Machine-learning estimates, not calculations

Formula, Space group, Case, Method, Remark, Result
zinc-blende ZnS, F-43m, Fe on Zn's site next to interstitial N, ML-estimated DFT-HSE06, -, binding energy E_b (energy cost of separating the pair) for Fermi level at the valence band maximum -0.1 eV
cubic diamond (C), -, S_C-Co_C pair, ML-predicted DFT-HSE06, -, binding energy E_b (energy cost of separating the pair) for Co_C¹⁻ + S_C⁰ ⇌ (Co_C-S_C)¹⁻ 2.11 eV
bixbyite In2O3, Ia-3, Sr on In's site next to interstitial H, ML-estimated DFT-HSE06, shallow levels aren't counted, (1+/0) thermodynamic transition level above the valence band edge 0.35 eV
diamond cubic Si, No. 227, vanadium in an interstitial position complexed with beryllium in an interstitial position, ML-estimated DFT-HSE06, -, binding energy E_b (energy cost of separating the pair) for Be_i⁰ + vanadium_i⁰ ⇌ (Be_i-vanadium_i)⁰ 1.11 eV
4H-SiC, P63mc, Cl on Si's site next to interstitial Co, ML-DFT-HSE06, -, binding energy E_b (energy cost of separating the pair) for neutral defects 2.22 eV
monoclinic ZrO2, No. 14, La_Zr-Ba_Zr pair, estimated DFT-HSE06, -, binding energy E_b (energy cost of separating the pair) for Ba_Zr¹⁺ + La_Zr⁰ ⇌ (Ba_Zr-La_Zr)¹⁺ 0.44 eV
ZrSiO4, No. 141, H_i-Mo_Zr pair, estimated DFT-HSE06, shallow levels aren't counted, (2+/1+) thermodynamic transition level above the valence band edge 2.98 eV
wurtzite BeO, -, Cu_i-F_O pair, surrogate DFT-HSE06, shallow levels aren't counted, (0/2−) thermodynamic transition level above the valence band edge 8 eV
zinc-blende ZnTe, No. 216, "interstitial boron (B_i) diffusion, neutral", estimated DFT-HSE06, -, migration barrier 0.83 eV
α-GaN, -, O_i-N_i pair, ML-estimated DFT-HSE06, -, binding energy E_b (energy cost of separating the pair) for N_i²⁺ + O_i¹⁺ ⇌ (N_i-O_i)³⁺ 1.38 eV
zinc-blende GaP, F-43m, interstitial Co next to interstitial Mn, estimated DFT-HSE06, -, binding energy E_b (energy cost of separating the pair) for Co_i¹⁺ + Mn_i¹⁺ ⇌ (Co_i-Mn_i)²⁺ 0.05 eV
alpha-Al2O3, No. 167, Li_i-Cl_O pair, ML-estimated DFT-HSE06, -, binding energy E_b (energy cost of separating the pair) for Cl_O¹⁺ + Li_i¹⁻ ⇌ (Cl_O-Li_i)⁰ 1.34 eV
cuprite Cu2O, -, La_Cu-Be_Cu pair, ML-DFT-HSE06, -, binding energy E_b (energy cost of separating the pair) for Be_Cu⁰ + La_Cu¹⁺ ⇌ (Be_Cu-La_Cu)¹⁺ 0.83 eV
wurtzite ZnO, P63mc, Zr on Zn's site next to interstitial Ni, estimated DFT-HSE06, -, binding energy E_b (energy cost of separating the pair) for Zr_Zn²⁺ + Ni_i¹⁺ ⇌ (Zr_Zn-Ni_i)³⁺ -1.13 eV
2H-WSe2, -, As_W-As_Se pair, ML-predicted DFT-HSE06, shallow levels aren't counted, (0/1−) thermodynamic transition level above the valence band edge 0.76 eV
beta-Ga2O3, No. 12, F_i-Cr_i pair, ML-predicted DFT-HSE06, -, binding energy E_b (energy cost of separating the pair) for neutral defects 3.19 eV
CaF2, Fm-3m, Mg on Ca's site next to P on Ca's site, ML-estimated DFT-HSE06, shallow levels aren't counted, (3−/4−) thermodynamic transition level above the valence band edge 9.4 eV
rutile SnO2, No. 136, "interstitial germanium (Ge_i) diffusion, +4 charge state", surrogate DFT-r2SCAN, -, migration barrier 0.51 eV
GaSb-I, -, Zn_Ga-Sc_Ga pair, ML-DFT-HSE06, -, binding energy E_b (energy cost of separating the pair) for Fermi level at the valence band maximum 0 eV
rock-salt MgO, -, C_i-Cl_O pair, surrogate DFT-HSE06, shallow levels aren't counted, (5+/3+) thermodynamic transition level above the valence band edge 1.12 eV
alpha-quartz SiO2, P3221, Al on Si's site next to Na on Si's site, surrogate DFT-HSE06, shallow levels aren't counted, (0/1−) thermodynamic transition level above the valence band edge 2.24 eV
diamond-cubic Ge, -, Te_Ge-Si_Ge pair, surrogate DFT-HSE06, -, binding energy E_b (energy cost of separating the pair) for Si_Ge⁰ + Te_Ge²⁺ ⇌ (Si_Ge-Te_Ge)²⁺ -0.08 eV
beta-Si3N4, P63/m, vacancy of Si next to interstitial Li, ML-predicted DFT-HSE06, shallow levels aren't counted, (1−/2−) thermodynamic transition level above the valence band edge 2.04 eV
zinc-blende AlAs, No. 216, "Vac_Al-mediated Ta_Al diffusion, -2 charge state", estimated DFT-HSE06, -, migration barrier 2.05 eV